Please note that all values here are machine-learned estimates of the indicated method's results, not actual calculations or measurements. Some random noise has been added.

For a vanadium substitutional on N neighboring a Ru substitutional on N in sinoite (disilicon dinitride oxide), the E$_{bind}$ (energy released on pairing) for neutral pair from neutral constituents at the estimated DFT-HSE06 level of theory is about 0.8 eV.
Here the binding energy (neutral pair from neutral constituents, positive = bound) for the F_Sb-Nb_Ga complex in GaSb is given by estimated DFT-HSE06 as 1.0 eV.
The estimated DFT-HSE06 number for the E_b for neutral defects (positive means attraction) of the Mn–Al complex (Mn_i–Al_i) in zinc-blende ZnSe is 1.3 eV.
Note that the estimated DFT-HSE06 binding energy (neutral pair from neutral constituents, isolated defects minus complex) for an iron–nickel defect pair (Fe$_\text{Hf}$–Ni$_\text{i}$) in monoclinic HfO$_{2}$ is 5.3 eV.
Next is interstitial H next to interstitial Nb in Cu2O (Pn-3m), where estimated DFT-HSE06 puts the binding energy (positive if they attract) (between neutral defects) at 1.1 eV.
Estimated E_b for neutral pair from neutral constituents (positive = bound) for an interstitial Ni atom paired with an O vacancy defect in cubic scandia (estimated DFT-HSE06): 2.42 eV.
The table lists the estimated DFT-HSE06 pairing energy for neutral pair from neutral constituents (positive = bound) for Br at the As position adjacent to Li at the Ga position in zinc-blende GaAs as 2.7 eV.
With the estimated DFT-HSE06 functional, the pair binding energy (neutral charge states, negative if unbound) for Cl at a site normally held by Se with a single B adatom as its nearest neighbour in WSe2 monolayer works out to 2.77 eV.
With the estimated DFT-HSE06 functional, the binding energy of the complex (isolated defects minus complex) for neutral defects for the sulfur-manganese pair (S_{O}–Mn_{Cu}) in cuprite red copper oxide works out to -0.11 eV.
We report the estimated DFT-HSE06 association energy (neutral pair from neutral constituents, > 0 is attractive) for the complex formed by vanadium at an interstitial site and a selenium atom occupying an oxygen lattice site in cubic scandium sesquioxide (Ia3̄, no. 206) as 0.2 eV.
What does estimated DFT-HSE06 give for the binding energy (positive if they attract) (between neutral defects) of Br on O's site next to Y on In's site in bixbyite In2O3 (Ia-3)? 0.2 eV.
Entry for the chromium–zinc complex (Crᵢ–Znᵢ) in hexagonal La₂O₃ (P3̄m1): estimated DFT-HSE06 binding energy (neutral pair from neutral constituents, energy cost of separating the pair) = 0.8 eV.
For a system consisting of a defect pair of Au on the Zr site and Co on the Zr site in monoclinic ZrO₂, the estimated DFT-HSE06 pair binding energy (neutral pair from neutral constituents, positive if bound) is 0.2 eV.
We report the estimated DFT-HSE06 binding energy of the complex (neutral defects, energy released on pairing) for magnesium substituting for zirconium complexed with calcium substituting for zirconium in HfZrO$_4$ (HZO) (Pc, ordered mixed crystal) as about -0.74 eV.
Note on a vacancy of P next to Na on In's site in zinc-blende InP (F-43m): binding energy (positive if they attract) (between neutral defects) with estimated DFT-HSE06 is 2.9 eV.
